Predictions of a model fitted to DFT for known or invented materials (not calculations).

ML-HSE06+D3 run on monoclinic HfTe4 (P21/m, no. 11) finished: volume = 29.9 Å³ per atom
ML-r²SCAN run on monoclinic Ca2MoSi3Sr9 (Cm, no. 8) finished: elastic constant (C33) = 37 GPa
ML-r²SCAN with spin–orbit coupling run on monoclinic S5SeYb4 (C2/m, no. 12) finished: r2SCAN gap with the coupling = 0.17 eV
ML-r²SCAN run on triclinic IrP3S9 (P-1, no. 2) finished: vibrational free energy (200 K) = 36.3 meV/atom